Surrogate-model predictions (not simulated directly)

| Crystal | Space group | Functional | Estimated least direct gap [eV] |
|---|---|---|---|
| Gd<sub>2</sub>Pu<sub>2</sub>V<sub>2</sub>CoO<sub>15</sub> | C2/c | ML-r²SCAN+U | 1.4 |